amorphous 63BaO·37TiO2 by ML-r2SCAN+rVV10 (remark: a learned potential made the glass) -> mass density 4.90 g/cm3
Sr10Mg5WMo4O30 (P-1), Sr migration by the vacancy mechanism, charge: 2, path: the easiest by ML-r2SCAN on a learned potential's paths -> migration barrier Em 2.79 eV
titanium monoboride (001) (Pnma, No. 62) by ML-r2SCAN meta-GGA -> γ_surf 3.15 J/m^2
HfTiVO6 (P1, No. 1) by ML-r2SCAN+U -> predicted E_gap 1.18 eV
Nb4In3Si24Pt (101) (I41/a, No. 88) by ML-RPBE -> DFT-RPBE OH adsorption energy -0.92 eV
Zn2InSbN4 (Pmn21), O on N's site by ML-r2SCAN with HSE06 band edges (remark: further charges may be stable) -> acceptor ionization energy (0/-) 1.69 eV
Ti19Se20 (P1, No. 1), Se vacancy (Va_Se) diffusion, path: the easiest by ML-r2SCAN on a learned potential's paths -> migration barrier Em 1.98 eV
ScIr3As (221) (Pm-3m, No. 221) by ML-r2SCAN+rVV10 -> γ_surf 1.11 J/m^2
NaLaOTe (P4/nmm, No. 129), Te vacancy (Va_Te) diffusion, ion charge: 2, path: the easiest by ML-r2SCAN+rVV10 on a learned potential's paths -> migration barrier Em 1.33 eV
Na2RhH2F8 (C2/m) by ML-HSE06 hybrid DFT -> predicted E_gap 2.59 eV
Pnma BaBr2(100) on Cmcm NaAlF4(010) by ML-r2SCAN+rVV10 with HSE06 band edges -> ΔEv (BaBr2 relative to NaAlF4) 2.62 eV
bilayer MnBr2 by ML-r2SCAN+rVV10 (remark: this method failed a lab check) -> interlayer separation energy 0.195 J/m^2